Values estimated by a neural network for known or invented materials

| Formula | Space group | Method | Cohesive energy with spin-orbit coupling [eV/atom] |
|---|---|---|---|
| BaBi2Sb2O9 | I4/mmm | ML-r²SCAN | 4.19 |
| Pd2TeO4 | I41/a | ML-r²SCAN | 3.70 |
| Y4Mn3Sn | Pmm2 | ML-r²SCAN | 3.87 |
| Ca3La12EuMg8 | C2/m | ML-r²SCAN | 2.91 |
| Pt5ZnSi | P4/mmm | ML-r²SCAN | 5.06 |
| Zr3Ga | Pbam | ML-r²SCAN | 5.26 |
| InGa3Se5 | P1 | ML-r²SCAN | 3.19 |
| Mn21ZnIn5Ga7 | Pmmn | ML-r²SCAN | 3.09 |
| MnRhPd14 | Amm2 | ML-r²SCAN | 4.23 |
| Bi2Ce3O8 | C2/m | ML-r²SCAN | 5.60 |
| LaPtCu4Sn2 | R-3m | ML-r²SCAN | 4.13 |
| Mg2CrNiN4 | P1 | ML-r²SCAN | 4.37 |